These calculated values have been blurred a little, so none is exact.

Approximate HSE06 metastable (2+/3+) CTL above the VBM for O on C's site next to interstitial H in 4H-SiC (P63mc): 1.19 eV.
We consider Na_i diffusion in Si2N2O (Cmc21, orthorhombic, q=+1), for which the approximate r2SCAN migration barrier E_m in the [0 0 1] direction is about 0.5 eV.
Approximate r2SCAN+rVV10 puts the unrelaxed interfacial cleavage energy for monolayer BiOCl on NbN(100) at about 0.62 J m-2.
Evaluating the per-defect segregation energy for a Σ7(123) grain boundary in Co with S in hole 1 and P in hole 2 with approximate r2SCAN (Ansatz, relaxing) gives about -1.89 eV.
Method: approximate r2SCAN; property: lowest calculated energy vs. the NN pair (charge +3, separation 4.57 Å); structure: a vacancy–In defect pair (V_O–In_Zn) in wurtzite ZnO (P63mc); value: about -0.6 eV.
